Q: What does ML-r2SCAN give for WMoO6 [P21]?
A: The shear modulus is 43.8 GPa.